Estimates for ideal, clean interfaces

ML-predicted r²SCAN+rVV10 gives a LaNi₂(100)/K₂Se₃(010) stack (remark: this method failed a lab check: work of separation) a work of separation of 2.47 J/m2.
ML-predicted r²SCAN+rVV10 gives an In(001)/Pt(100) stack a work of separation of 3.82 J/m2.
ML-predicted r²SCAN+rVV10 gives a FeNi(001)/rhombohedral Al₂O₃(011̄2) stack (remark: this method failed a lab check: work of separation) a work of separation of 1.68 J/m2.
ML-predicted r²SCAN+rVV10 predicts that Cu(001)/AlF₃(101̄0) (remark: this method failed a lab check: a work of adhesion's change between two substrates) has a work of separation of 0.26 J/m2.
ML-predicted r²SCAN+rVV10 predicts that a Sr₃V₂O₈(0001)/Sr₂Sn(100) stack has a work of separation of 1.24 J/m2.
ML-predicted r²SCAN+rVV10 gives a Gd₂BiO₂(001)/LiPb(011̄2) stack a work of separation of 1.32 J/m2.
ML-predicted r²SCAN+rVV10 predicts that a ZrSi₂(021)/Ru(101̄1) stack has a work of separation of 4.84 J/m2.
ML-predicted r²SCAN+rVV10 gives a La₂BiO₂(103)/cubic CuI(110) stack (remark: this method failed a lab check: work of separation) a work of separation of 0.57 J/m2.